Crystal, Space group, System, Theory, Remark, Result
BeFe2O6Si, "Pnma, no. 62", -, ML-DFT (r2SCAN), -, high-frequency dielectric constant ε∞ (r2SCAN) 4.60
NbSi2 (0001) [P6_222]/CaMg2N2 (0001) [P-3m1] interface, -, -, ML-r2SCAN+rVV10 with HSE06 band edges, this method failed a lab check, n-type Schottky barrier 1.66 eV
RhPb contact to ZnSe (110), -, -, ML-DFT (r2SCAN), -, interfacial energy 0.64 J/m^2
"AlSb/In0.5625Ga0.4375P, (001) orientation, at the in-plane lattice constant of AlAs0.1875P0.8125", -, -, ML-HSE06 with spin–orbit coupling, this method failed a lab check, valence band offset (AlSb relative to In0.5625Ga0.4375P) 1.15 eV
1L-Bi2Se3 supported on Au (100), -, -, ML-r2SCAN+rVV10, -, energy per unit area to separate the interface into unrelaxed slabs 0.76 J/m^2
Co3Ir3Mn2Ru4, "I-4m2, no. 119", -, ML-DFT (r2SCAN), -, plasma energy 3.56 eV
ZrGeO4, Cmc21, (010) surface, ML-r2SCAN+D4, -, ionization potential (IP) 7.87 eV
Ca4La3TmH12F8, P2, -, ML-hybrid DFT (HSE06), 4f levels left out, predicted E_gap 3.26 eV